Estimated by a model fitted to DFT

| Formula | Method | Remark | Work of interfacial separation [J/m²] |
|---|---|---|---|
| CoSn (0001)/BaAg5 (0001) stack | ML-predicted r²SCAN+rVV10 | - | 2.06 |
| P63/mmc NbSe2(0001) on I4/mmm Ba2ZnN2(101) | ML-predicted r²SCAN+rVV10 | this method failed a lab check: work of separation | 0.78 |
| P-3m1 TiTe2(0001) on P63/mmc Tc(0001) | ML-predicted r²SCAN+rVV10 | - | 1.7 |
| V6Si5 (010)/Th (100) stack | ML-predicted r²SCAN+rVV10 | - | 3.02 |
| MnBi (10-10)/Cu2CdGeTe4 (001) stack | ML-predicted r²SCAN+rVV10 | this method failed a lab check: work of separation | 0.73 |
| Nb3Sn (111)/Be (10-10) stack | ML-predicted r²SCAN+rVV10 | - | 3.78 |
| Ta (110)/Ta4N5 (100) stack | ML-predicted r²SCAN+rVV10 | - | 4.03 |
| NbSb2 (20-1)/HoTl (100) stack | ML-predicted r²SCAN+rVV10 | - | 2.5 |